crystal & symmetry & case & functional & remark & result \\
\hline
Ti$_{12}$Co$_8$Si$_{21}$Sn & I4/mmm & - & ML-r2SCAN & - & estimated bandgap energy 0.00 eV \\
Ca$_2$Cu$_3$O$_4$Br$_2$ & I4/mmm & (001) face, from the bulk band edges & ML-r2SCAN & - & ionization potential (IP) 5.76 eV \\
C$_{20}$H$_{36}$N$_2$O$_4$ & P$\bar{1}$ & - & ML-r2SCAN+rVV10 & - & electron effective mass m* 7.5 m_e \\
Bi$_2$GaSnTe$_6$ & P3m1 & - & ML-r2SCAN+rVV10 & - & B$_0$ 28.4 GPa \\
LaOF & Pnma & O vacancy, in the growth that favours it most & ML-r2SCAN+rVV10 with HSE06 band edges & further charges may be stable & defect formation energy at mid-gap -1.05 eV \\
Ba3NiO4 & R-3 & (0001) surface, from the bulk band edges & ML-r2SCAN & - & ionization potential (IP) 3.36 eV \\
Te$_{52}$Se$_{39}$Ge$_9$ glass & - & - & ML-r2SCAN+rVV10 & a learned potential made the glass & Young's modulus of elasticity 16.9 GPa \\
Zn$_2$HfO$_4$ & Pnnm & oxygen self-interstitial (O$_{\mathrm{i}}$), in the growth that favours it most & ML-r2SCAN with HSE06 band edges & further charges may be stable & defect formation energy at mid-gap 2.29 eV \\
Ag(111) on top of SnO$_2$(101) & - & - & ML-r2SCAN+rVV10 with HSE06 band edges & - & Schottky barrier Φ$_n$ -0.10 eV \\
cubic VN(100) deposited on trigonal SnS$_2$(0001) & - & - & ML-r2SCAN+rVV10 with HSE06 band edges & this method failed a lab check & Schottky barrier Φ$_n$ 0.23 eV \\
β-AlGaO$_3$/β-Al$_{0.75}$In$_{0.25}$GaO$_3$ heterojunction, (001) orientation, at the in-plane lattice constant of β-Al$_{0.25}$In$_{0.25}$Ga$_{1.5}$O$_3$ & - & - & an ML model of a dielectric-dependent hybrid + spin-orbit coupling & this method failed a lab check & VBO (β-AlGaO$_3$ − β-Al$_{0.75}$In$_{0.25}$GaO$_3$) -0.05 eV \\
Ag$_2$GeO$_3$ & P2$_1$2$_1$2$_1$ & substitutional fluorine impurity at the oxygen site (FO) & ML-HSE06 & further charges may be stable & (+/0) thermodynamic transition level above the valence band edge 1.25 eV \\
BeGeAsP & P$\bar{1}$ & (010) face & ML-r2SCAN & - & surface energy per unit area 0.94 J m-2 \\
hexagonal WC(11$\bar{2}$0) on top of hexagonal MoTe$_2$(0001), lattice match 2 & - & - & ML-r2SCAN+rVV10 & this method failed a lab check & interfacial work of separation 1.09 J m-2 \\
SmCsP$_2$ & Pnma & (103) face & ML-r2SCAN & - & surface energy per unit area 0.50 J m-2 \\
amorphous Si79Al21 oxynitride with 50% N & - & - & ML-r2SCAN & a learned potential made the glass & ε$_s$ 7.07 \\
Al & Fm$\bar{3}$m & dilute solid solution of calcium & ML-r2SCAN & - & impurity solution energy relative to its pure element 0.26 eV \\
amorphous Zr47Al27Hf26 oxide & - & - & ML-r2SCAN+rVV10 & a learned potential made the glass & ρ 6.13 g cm⁻³ \\
Ca$_2$Cu$_4$Zn$_5$ & Fmmm & (133) face & ML-r2SCAN & - & workfunction 3.61 eV \\
As2Pd2Pr & I4/mmm & (001) face & an ML model of the study of adsorption in HSE06+D4 (starting from r2SCAN's structures) & - & hydrogen adsorption energy E$_{ads}$ at the HSE06-D4 level -0.12 eV \\
single-layer SnS supported on RuO$_2$(110) & - & - & ML-r2SCAN+rVV10 with HSE06 band edges & this method failed a lab check & Schottky barrier Φ$_n$ 1.25 eV \\
Bi$_2$WSe$_6$ & Pca2$_1$ & - & ML-r2SCAN & without LO-TO splitting & highest optical phonon frequency at Γ 272 cm⁻¹ \\
AlAsP (P fraction 0.875)/Al$_{0.4375}$Ga$_{0.5625}$As$_{0.4375}$P$_{0.5625}$ heterojunction, (001) orientation, at the in-plane lattice constant of Al$_{0.4375}$Ga$_{0.5625}$As & - & - & ML-HSE06 + spin-orbit coupling & this method failed a lab check & VBO (AlAs$_{0.125}$P$_{0.875}$ − Al$_{0.4375}$Ga$_{0.5625}$As$_{0.4375}$P$_{0.5625}$) -0.43 eV \\
Ga$_{0.47}$Ge$_{0.32}$Hf$_{0.21}$O$_{1.16}$N$_{0.41}$ glass & - & - & ML-r2SCAN+rVV10 & a learned potential made the glass & E$_{form}$ -1.87 eV per atom \\
Ba3Ga4O9 & R32 & (11-20) surface, from the bulk band edges & ML-r2SCAN & - & ionization potential (IP) 4.63 eV \\
P41212 SiO2(100) on I4/mmm Ca4Sb2O(001) & - & - & ML-r2SCAN+rVV10 with HSE06 band edges & - & VBO (SiO$_2$ − Ca$_4$Sb$_2$O) -4.68 eV \\
1T'-MoTe$_2$(001) on top of orthorhombic SrZnO$_2$(100) & - & - & ML-r2SCAN+rVV10 & this method failed a lab check & interfacial work of separation 0.46 J m-2 \\
MoCr2Ge6 & C222 & - & ML-r2SCAN & - & shear modulus 101 GPa \\
fcc Al(100) on top of hexagonal Na$_3$P(0001) & - & - & ML-r2SCAN+rVV10 & this method failed a lab check & interfacial work of separation 0.63 J m-2 \\
CdAlSiAs$_3$ & Cm & - & ML-r2SCAN and r2SCAN+rVV10 & - & static k value 12.3 \\
PdInBi$_3$ & C2/m & (10$\bar{1}$) face & ML-r2SCAN+rVV10 & - & workfunction 4.10 eV \\
BaGd$_2$Mg$_2$Si$_3$O$_{12}$ & I4$_1$/acd & - & ML-r2SCAN & - & E$_f$ -3.32 eV per atom \\